According to ML-r2SCAN+rVV10, monolayer WSi2N4 supported on In(101) has a work of separation without relaxation of 0.32 J/m².

According to ML-r2SCAN+rVV10, monolayer PtS2 on Ir(100) has a work of separation without relaxation of 2.19 J/m².

At the ML-r2SCAN+rVV10 level, monolayer ZrSe2 on Zn(0001) shows a work of separation without relaxation of 0.56 J/m².

According to ML-r2SCAN+rVV10, monolayer HfSe2 supported on Al(110) has a work of separation without relaxation of 0.64 J/m².

At the ML-r2SCAN+rVV10 level, monolayer Bi2Te3 on PdTe2 shows a work of separation without relaxation of 0.30 J/m².

According to ML-r2SCAN+rVV10, monolayer MoSe2 on TaS2 has a work of separation without relaxation of 0.35 J/m².

According to ML-r2SCAN+rVV10, monolayer WSSe (Se side down) supported on HfTe2 has a work of separation without relaxation of 0.27 J/m².

At the ML-r2SCAN+rVV10 level, monolayer ZrS3 supported on ZrSiTe shows a work of separation without relaxation of 0.28 J/m².

At the ML-r2SCAN+rVV10 level, monolayer PbI2 on ZrSiTe shows a work of separation without relaxation of 0.19 J/m².

At the ML-r2SCAN+rVV10 level, monolayer GaTe on Pb(111) shows a work of separation without relaxation of 0.33 J/m².

According to ML-r2SCAN+rVV10, monolayer WSSe (Se side down) supported on RuAl(110) has a work of separation without relaxation of 1.12 J/m².

According to ML-r2SCAN+rVV10, monolayer WSSe (S side down) supported on CoSi2(110) has a work of separation without relaxation of 0.57 J/m².

According to ML-r2SCAN+rVV10, monolayer phosphorene supported on Re(0001) has a work of separation without relaxation of 3.81 J/m².

At the ML-r2SCAN+rVV10 level, monolayer ZrSe3 supported on TiC(100) shows a work of separation without relaxation of 0.64 J/m².

According to ML-r2SCAN+rVV10, monolayer PdSe2 on NbC(100) has a work of separation without relaxation of 1.24 J/m².

At the ML-r2SCAN+rVV10 level, monolayer PtSe2 supported on PdTe2 shows a work of separation without relaxation of 0.31 J/m².

According to ML-r2SCAN+rVV10, monolayer BiOBr supported on graphite has a work of separation without relaxation of 0.26 J/m².

At the ML-r2SCAN+rVV10 level, monolayer Sb2Te3 supported on Ru(10-10) shows a work of separation without relaxation of 3.45 J/m².

According to ML-r2SCAN+rVV10, monolayer GaSe supported on PtTe2 has a work of separation without relaxation of 0.24 J/m².

According to ML-r2SCAN+rVV10, monolayer HfS2 on Al(111) has a work of separation without relaxation of 0.51 J/m².

According to ML-r2SCAN+rVV10, monolayer HfSe2 on Ti2CCl2 has a work of separation without relaxation of 0.24 J/m².

According to ML-r2SCAN+rVV10, monolayer Bi2Se3 supported on Cu(100) has a work of separation without relaxation of 1.52 J/m².

According to ML-r2SCAN+rVV10, monolayer BiOBr on AuAl2(111) has a work of separation without relaxation of 0.33 J/m².

At the ML-r2SCAN+rVV10 level, monolayer phosphorene on Os(0001) shows a work of separation without relaxation of 3.72 J/m².